Output of a DFT surrogate (not calculations):

Q: What does ML-r2SCAN+rVV10 give for the Pt(111)/Ti2N(101) interface (remark: this method failed a lab check)?
A: The interfacial work of separation is 4.48 J/m².

Q: What does ML-HSE06 hybrid DFT give for rhombohedral O12 P3 W2 in R-3?
A: The predicted energy gap is 1.12 eV.

Q: What does ML-r2SCAN meta-GGA give for trigonal Hf2 N3 Ta1 in P-3m1?
A: The electrical resistivity at 300 K is 23.6 uOhm cm.

Q: What does ML-r2SCAN meta-GGA give for crystalline Hf3YN4 on amorphous HfO2 (remark: a learned potential made the glass)?
A: The work per unit area to separate the interface without relaxation is 2.62 J/m².